Surrogate-model predictions

When Cmcm VB(010) on I-42d CuAlS2(101) is calculated with ML-r²SCAN+rVV10 (remark: this method failed a lab check: work of separation), the work of separation is 2.29 J/m².

When Fd-3m LaNi2(100) on P63mc InN(0001)A is calculated with ML-r²SCAN+rVV10 (remark: this method failed a lab check: work of separation), the work of separation is 3.18 J/m².

We ran ML-r²SCAN+rVV10 on CoS₂ (100) (Pa3̄) with an YB₂ (112̄0) (P6/mmm) overlayer and found that its work of separation is 3.02 J/m².

When FeRh (100) (Pm3̄m) with a WB₂ (101̄2) (P6₃/mmc) overlayer is calculated with ML-r²SCAN+rVV10, the work of separation is 5.1 J/m².

When TaN (101̄1) (P6̄m2) with an In (101) (I4/mmm) overlayer is calculated with ML-r²SCAN+rVV10, the work of separation is 2.82 J/m².

When Ca₄As₂O (001) (I4/mmm) with a HfS₂ (0001) (P3̄m1) overlayer is calculated with ML-r²SCAN+rVV10, the work of separation is 0.57 J/m².

When SnNb₂O₆ (111̄) (C2/c) with a VTc (110) (Pm3̄m) overlayer is calculated with ML-r²SCAN+rVV10 (remark: this method failed a lab check: work of separation), the work of separation is 1.69 J/m².

We ran ML-r²SCAN+rVV10 on C2/m TiO(001) on Pnma SnS(100) (remark: this method failed a lab check: work of separation) and found that its work of separation is 1.32 J/m².

When P63/mmc Os(0001) on R-3 MgPSe3(0001) is calculated with ML-r²SCAN+rVV10 (remark: this method failed a lab check: work of separation), the work of separation is 1.54 J/m².

When Ba₂BiSbO₆ (011̄2) (R3̄) with an YPt₃ (110) (Pm3̄m) overlayer is calculated with ML-r²SCAN+rVV10 (remark: this method failed a lab check: work of separation), the work of separation is 1.66 J/m².

We ran ML-r²SCAN+rVV10 on Pnma ZrPtGe(001) on P63mc CdS(10-10) (remark: this method failed a lab check: work of separation) and found that its work of separation is 1.61 J/m².

When CuSe₂ (001) (Pnnm) with an AlB₂ (0001) (P6/mmm) overlayer is calculated with ML-r²SCAN+rVV10, the work of separation is 2.01 J/m².

When Ta₅Si₃ (110) (I4/mcm) with a Nb₅N₆ (101̄0) (P6₃/mcm) overlayer is calculated with ML-r²SCAN+rVV10, the work of separation is 4.39 J/m².

When Zr₅Te₄ (100) (I4/m) with a ZrTe₃ (101̄) (P2₁/m) overlayer is calculated with ML-r²SCAN+rVV10, the work of separation is 0.87 J/m².

When KAgO (101) (I4/mmm) with a MnPd (101) (P4/mmm) overlayer is calculated with ML-r²SCAN+rVV10 (remark: this method failed a lab check: work of separation), the work of separation is 1.15 J/m².

When BiF₃ (100) (Pnma) with a BaSe₃ (101) (P4̄2₁m) overlayer is calculated with ML-r²SCAN+rVV10, the work of separation is 0.72 J/m².